Estimated by a model fitted to DFT

With ML-r2SCAN+rVV10, we obtain for Cmc21 Y3GaO6(110) on P-3m1 BaMg2P2(10-11) a work of separation of 1.03 J/m^2.

Calculations on Au2O3(100) with an AgScO2(0001) overlayer with ML-r2SCAN+rVV10 yield a work of separation of 1.92 J/m^2.

Calculations on Ta2C(01-11) with a W5Si3(101) overlayer with ML-r2SCAN+rVV10 yield a work of separation of 4.68 J/m^2.

With ML-r2SCAN+rVV10, we obtain for GdAlO3(100) with a Nb3Au(110) overlayer (remark: this method failed a lab check: work of separation) a work of separation of 2.5 J/m^2.